Properties predicted by machine learning for known or invented materials (not first-principles results).

ML-r2SCAN+rVV10 with HSE06 band edges run on Sb2S3(100) (Pnma)/KO(110) (Cmce) heterointerface, fit 2 finished: band offset VBM(Sb2S3) − VBM(KO) = -0.3 eV
ML-r2SCAN+rVV10 with HSE06 band edges run on corundum-structured In2O3(11−20) covered by CuZn(110) finished: Φ_Bn = -0.4 eV
ML-r2SCAN+rVV10 with HSE06 band edges run on Pr(0001) (P63/mmc)/ZnO2H2(010) (P212121) contact (remark: this method failed a lab check; 4f levels left out) finished: Φ_Bn = 0.4 eV
ML-r2SCAN run on cubic Ni2GaLa intermetallic (Fm-3m), neutral nickel vacancy defect, in the nickel-rich limit finished: defect formation enthalpy ΔH_f = -0.3 eV
an ML model of the study of adsorption in HSE06 (starting from r2SCAN's structures) run on orthorhombic Sc4NiPb intermetallic (Immm), (011) face finished: E_ads(Cl) from HSE06 = -3.1 eV
ML-PBEsol run on orthorhombic YHf3Ir2C3 (yttrium hafnium iridium carbide) (Cmcm) finished: shear modulus = 116 GPa
ML-r2SCAN with HSE06 band edges run on Sr2Mg3S5 (P3), Mg on Sr's site, in the growth that favours it most (remark: further charges may be stable) finished: formation energy with the Fermi level at midgap = 0.5 eV
ML-r2SCAN run on α-Gd2NCl3, T/K = 300 finished: lattice thermal conductivity without isotope scattering = 1.4 W m-1 K-1
ML-r2SCAN+rVV10 run on amorphous W43S34Te12Se11 (remark: a learned potential made the glass) finished: modulus of elasticity = 68 GPa
ML-r2SCAN+rVV10 run on rhombohedral Th2SrB2O8 (R-3m) finished: predicted E_g = 4.5 eV
ML-r2SCAN run on orthorhombic LuZrN2 (lutetium zirconium nitride) (Pmma), neutral zirconium vacancy defect, in the zirconium-rich limit finished: defect formation enthalpy ΔH_f = 3.4 eV
ML-r2SCAN run on Rb4ReWO8 (P-1) finished: hole effective mass = 23 m_e
ML-r2SCAN+rVV10 run on a-Hf-In-Si-O (cation ratio Hf:In:Si = 82:13:5) (remark: a learned potential made the glass) finished: formation energy per atom = -3.5 eV/atom
ML-HSE06 run on monoclinic RbBa3TeO6F (P21/m) finished: predicted E_g = 4.5 eV
ML-r2SCAN+rVV10 run on C8H13PO3 (P1) finished: predicted E_g = 5.1 eV
ML-PBEsol run on Hf6Co2Sn3Ru4Pt7 (Pmm2) finished: bulk resistivity at room temperature = 41 micro-ohm cm
ML-r2SCAN run on monoclinic Mg6Ag3Ge (magnesium silver germanide) (P21/m) finished: plasma frequency = 4.6 eV
an ML model of a learned potential run on amorphous aluminum silicon titanium oxide (Al0.71Si0.21Ti0.08O1.645) finished: specific mass = 2.8 g/cm³
ML-r2SCAN run on tetragonal AgBe2GaTe4 (silver beryllium gallium telluride) (I-42m), (001) face finished: ionization potential (IP) = 5.2 eV
ML-r2SCAN+U run on monoclinic MnSrB2O5 (P21/c) finished: hole effective mass = 17 m_e
ML-r2SCAN run on Mg8BeCdSe10 (I4/m), (310) surface finished: ionization potential (IP) = 5.5 eV
ML-r2SCAN with hybrid band edges run on amorphous Ta2O5 on GaP (remark: a learned potential made the glass; this method failed a lab check) finished: band offset CBM(Ta2O5) − CBM(GaP) = 0.6 eV
ML-r2SCAN+rVV10 run on a-Zr-W-O (cation ratio Zr:W = 79:21) (remark: a learned potential made the glass) finished: gravimetric density = 5.8 g/cm³
ML-r2SCAN run on Sc3CoGe2 (Pnma) finished: predicted E_g = 0.0 eV
ML-HSE06 run on monoclinic HfMo2O8 (hafnium molybdenum oxide) (C2/c), chlorine on the oxygen site (remark: further charges may be stable) finished: (+1/0) thermodynamic transition level above the valence band edge = 3.1 eV
ML-r2SCAN run on tetragonal Sc5Zn8CuPd2 intermetallic (I4/mmm) finished: bulk resistivity at room temperature = 42 micro-ohm cm
ML-PBEsol run on triclinic Ga8Mg3Si3P14 (P1) finished: formation enthalpy = -0.4 eV/atom
ML-r2SCAN run on monoclinic Sr4Li2Si2Bi3B3O18 (Cc), T/K = 300 finished: lattice thermal conductivity without isotope scattering = 1.3 W m-1 K-1
ML-r2SCAN+U run on monoclinic NiSrAs2O7 (P21/c), (010) face finished: specific surface energy = 0.7 J m⁻²
ML-r2SCAN with HSE06 band edges run on triclinic Sr4Zr3TiO12 (strontium zirconium titanium oxide) (P-1), gallium on the zirconium site (remark: further charges may be stable) finished: (0/-1) thermodynamic transition level above the valence band edge = 0.9 eV
ML-r2SCAN run on monoclinic Ir2Ni5 intermetallic (C2/c), (201) face finished: workfunction = 5.0 eV
ML-r2SCAN+rVV10 run on monoclinic Mn2CrS6 (manganese chromium sulfide) (C2/m) finished: plasma frequency = 1.8 eV